Rough figures, taken from calculations and perturbed at random.

With approximate HSE06 with spin–orbit coupling, the change in n-type Schottky barrier height for B substituting for Si in plane 2 (site 5, 4 Si neighbors) at the a-Ti₀.₅₀Si₀.₅₀/Si interface, wide sample 6 is about 0.16 eV.
In the case of Zn migration by the interstitial mechanism in Sc2O3 (Ia-3, bixbyite, charge +2), the migration energy (Em) for three-dimensional transport from approximate r2SCAN meta-GGA is about 0.20 eV.
Next is the N-N pair (N_O–N_O) in periclase (magnesium oxide), where approximate r2SCAN meta-GGA puts the (+2/−1) CTL above the VBM at 1.92 eV.
For the segregation energy relative to bulk silicon of Pb in place of Ge or Si at the interface of Si on Si0.75Ge0.25(001) (1.66×10¹⁴ per cm²) (remark: the alloy is an ordered stand-in), approximate HSE06 hybrid DFT yields -0.03 eV.
